Estimates for ideal, clean interfaces

At the surrogate r2SCAN+rVV10 level, a ZrPtGe(100)/BaMoO₄(101) stack (remark: this method failed a lab check: work of separation) shows an ideal work of separation of 1.77 J/m2.